These calculated values have been blurred a little, so none is exact.

The approximate PBE0 number for the binding energy (positive if they attract) (Mg_Al(-1) + S_N(+1) → Mg_Al–S_N(0)) of the Mg_Al–S_N center in wurtzite aluminum nitride (#186) is 1.19 eV.
What does approximate DFT-HSE06 give for the binding energy (positive if they attract) (Mg_Si(-2) + O_N(-1) → Mg_Si–O_N(-3)) of the Mg_Si–O_N center in beta-silicon nitride (#176) (remark: the host may rearrange around Mg_Si–O_N(-3); the host may rearrange around O_N(-1))? about -0.3 eV.
Note that the approximate DFT-HSE06 binding energy (positive if they attract) (Pt_Si(0) + C_i(0) → Pt_Si–C_i(0)) for the Pt_Si–Cᵢ center in c-silicon (remark: Pt_Si–C_i(0) can rearrange into a lower defect; the host may rearrange around Pt_Si–C_i(0); Pt_Si–C_i can rearrange into a lower defect) is about 1.8 eV.
Entry for the Ca_Ga–Mg_Ga center in beta-gallium(III) oxide (#12): approximate DFT-r2SCAN binding energy (positive if they attract) (Ca_Ga(-1) + Mg_Ga(-1) → Ca_Ga–Mg_Ga(-2)) = about -0.47 eV.
Turning to the Cu_Ga–Si_Ga center in cubic gallium(III) arsenide, the approximate DFT-HSE06 binding energy (positive if they attract) (Cu_Ga(-1) + Si_Ga(+1) → Cu_Ga–Si_Ga(0)) amounts to 0.33 eV.
The approximate PBE0 functional places the binding energy (positive if they attract) (Mg_B(0) + v_B(0) → Mg_B–v_B(0)) for the Mg_B–V_B center in h-boron nitride (remark: Mg_B–v_B(0) can rearrange into a lower defect; Mg_B–v_B(0) has rearranged away from the named sites; Mg_B–v_B can rearrange into a lower defect; v_B can rearrange into a lower defect) at 3.3 eV.
Turning to the Al_Hf–Fᵢ center in monoclinic hafnia (remark: Al_Hf–F_i(0) can rearrange into a lower defect; Al_Hf–F_i can rearrange into a lower defect; the host may rearrange around F_i(0); F_i can rearrange into a lower defect), the approximate DFT-r2SCAN binding energy (positive if they attract) (Al_Hf(0) + F_i(0) → Al_Hf–F_i(0)) amounts to 1.4 eV.
With approximate DFT-HSE06, the binding energy (positive if they attract) (v_N(0) + H_i(-1) → v_N–H_i(-1)) for the V_N–Hᵢ center in c-boron nitride (remark: v_N–H_i(-1) can rearrange into a lower defect; v_N–H_i can rearrange into a lower defect; v_N can rearrange into a lower defect) is about 4.49 eV.
For reference, the approximate DFT-r2SCAN binding energy (positive if they attract) (Fe_Ga(0) + Si_Ga(+1) → Fe_Ga–Si_Ga(+1)) for the Fe_Ga–Si_Ga center in hexagonal gallium(III) nitride is 0.36 eV.
The value we adopt for the approximate DFT-r2SCAN binding energy (positive if they attract) (N_O(+3) + Sr_Hf(0) → N_O–Sr_Hf(+3)) of the N_O–Sr_Hf center in ferroelectric orthorhombic hafnia (remark: the host may rearrange around N_O–Sr_Hf(+3)) is about 1.64 eV.
For the B_Si–Ti_Hf center in hafnon (hafnium orthosilicate), we find the approximate DFT-r2SCAN binding energy (positive if they attract) (B_Si(0) + Ti_Hf(0) → B_Si–Ti_Hf(0)) to be -0.15 eV.
